Estimates, from a fitted model

Columns: ML-estimated low-frequency dielectric constant; ML-estimated point of fusion [K]; ML-estimated bulk modulus [GPa]; ML-estimated hardness [GPa]; ML-estimated shear modulus μ [GPa]
Ba₄GdLa₃O₁₀ is 27 2100 92 4.86 42.5
Zn2.25Ca0.48Al0.18N2 is 17 1600 134 7.7 69
O₆TaYZr is 24 2400 164 7.6 85
Ba₂CuGe₂Se₇ is 11 1200 35.0 2.19 16.7
YbGaO3 is 18 2200 192 12.5 86
CdF is 13 890 60 1.80 19.6
ZnSe₀.₉S₀.₁ is 9 1700 66 1.52 29.2
Bi0.17Y0.83VO4 is 15 1800 130 6.2 45.7
AsB₃Cs₂O₈ is 6.1 1000 37.5 4.26 21.5
CO₄Zn₂ is 9 1300 101 4.31 32.7
H₂NaNdO₉Se₂ (P3₁21) is 9 890 49.6 2.57 23.5
Li₇O₉PSr₂Zn is 10 1500 81 4.74 48.6
HfMgNb₂O₈ is 22 1900 176 8.9 72
O₈Ta₂ZnZr is 26 1900 187 9.4 72
Cd₃Cl₇PrTe is 11 850 30.4 1.02 12.4
BaNd₂O₄ is 23 2300 105 6.0 51